# Learned estimates of DFT results for real and hypothetical materials (not calculations)

We ran ML-r2SCAN on tetragonal MgSiO<sub>3</sub> (magnesium metasilicate) [#140] and found that its hole eff. mass is 1.9 m₀. We ran ML-r2SCAN on trigonal RbLu(SO<sub>4</sub>)<sub>2</sub> [#147] and found that its hole eff. mass is 9 m₀. We ran ML-r2SCAN on BaI₈K₂Ti [P2/m] and found that its hole eff. mass is 1.3 m₀. We ran ML-r2SCAN+rVV10 on Sr2Mg3BiSbS8 [P1] and found that its hole eff. mass is 1.3 m₀. We ran ML-r2SCAN on triclinic K<sub>2</sub>LiTa<sub>3</sub>Te<sub>3</sub>O<sub>18</sub> [#2] and found that its hole eff. mass is 6 m₀. When tetragonal Cs<sub>3</sub>CoCl<sub>5</sub> [#140] is calculated with ML-r2SCAN+U+rVV10, the hole eff. mass is 6 m₀. When triclinic C<sub>9</sub>H<sub>14</sub>N<sub>3</sub>O<sub>10</sub>S<sub>3</sub>Ho [#2] is calculated with ML-r2SCAN+rVV10, the hole eff. mass is 11 m₀. When triclinic C<sub>18</sub>H<sub>20</sub>O<sub>2</sub> [#2] is calculated with ML-r2SCAN+rVV10, the hole eff. mass is 7 m₀. When Cs3CeY2Se6 [C2/m] is calculated with ML-r2SCAN+rVV10, the hole eff. mass is 48 m₀. When monoclinic Tl<sub>3</sub>Bi<sub>2</sub>InS<sub>6</sub> [#12] is calculated with ML-r2SCAN+rVV10, the hole eff. mass is 0.4 m₀. We ran ML-r2SCAN+U on PbMnO4 [Pbam] and found that its hole eff. mass is 3.0 m₀. We ran ML-r2SCAN+rVV10 on monoclinic LiCN<sub>5</sub>H<sub>2</sub> [#14] and found that its hole eff. mass is 7 m₀. We ran ML-r2SCAN on monoclinic BaMnTaN<sub>3</sub> [#15] and found that its hole eff. mass is 2.7 m₀. When tetragonal ZnCr<sub>2</sub>O(AsO<sub>4</sub>)<sub>2</sub> [#107] is calculated with ML-r2SCAN+U, the hole eff. mass is 7 m₀. When tetragonal K<sub>2</sub>Rb<sub>4</sub>MgSnPb<sub>9</sub> [#111] is calculated with ML-r2SCAN, the hole eff. mass is 0.4 m₀. When orthorhombic K<sub>2</sub>(NO<sub>3</sub>)(N<sub>3</sub>) [#29] is calculated with ML-r2SCAN, the hole eff. mass is 15 m₀. When tetragonal Na<sub>2</sub>PdBrF<sub>5</sub> [#107] is calculated with ML-r2SCAN+rVV10, the hole eff. mass is 2.9 m₀. When monoclinic Ba<sub>2</sub>MnO<sub>3</sub> [#15] is calculated with ML-r2SCAN, the hole eff. mass is 15 m₀. We ran ML-r2SCAN on Mg2TmSbO6 [Pm] and found that its hole eff. mass is 4 m₀. We ran ML-r2SCAN+rVV10 on Ca4MnS5 [Cm] and found that its hole eff. mass is 5 m₀. When Rb3Zn13P11 [P4/nmm] is calculated with ML-r2SCAN+rVV10, the hole eff. mass is 0.6 m₀. When cubic C<sub>14</sub>H<sub>24</sub>Cl<sub>12</sub>CaN<sub>8</sub>Nb<sub>6</sub> [#225] is calculated with ML-r2SCAN+rVV10, the hole eff. mass is 9 m₀. When C6H16LiO8 [P21/c] is calculated with ML-r2SCAN+rVV10, the hole eff. mass is 18 m₀. We ran ML-r2SCAN+rVV10 on Bi2GeS5 [Cmc21] and found that its hole eff. mass is 1.1 m₀. We ran ML-r2SCAN on tetragonal ordered Ba<sub>0.5</sub>Sr<sub>0.5</sub>NaSF [#99] and found that its hole eff. mass is 1.7 m₀. We ran ML-r2SCAN on orthorhombic Ca<sub>4</sub>Y<sub>3</sub>V<sub>2</sub>Ga<sub>4</sub>N<sub>13</sub> [#65] and found that its hole eff. mass is 1.2 m₀. When orthorhombic CsLi<sub>2</sub>TlTiO<sub>4</sub> [#55] is calculated with ML-r2SCAN+rVV10, the hole eff. mass is 3.1 m₀. When monoclinic Ba<sub>3</sub>Se<sub>4</sub> [#12] is calculated with ML-r2SCAN+rVV10, the hole eff. mass is 1.4 m₀. We ran ML-r2SCAN+rVV10 on Ge27H20C9Cl4 [P63] and found that its hole eff. mass is 4 m₀. We ran ML-r2SCAN+rVV10 on monoclinic BaHS [#14] and found that its hole eff. mass is 1.6 m₀. We ran ML-r2SCAN on monoclinic Li<sub>2</sub>Cr<sub>2</sub>GeS<sub>6</sub> [#12] and found that its hole eff. mass is 1.6 m₀. When monoclinic ordered MgI<sub>1.5</sub>Br<sub>0.5</sub> [#12] is calculated with ML-r2SCAN+rVV10, the hole eff. mass is 1.4 m₀.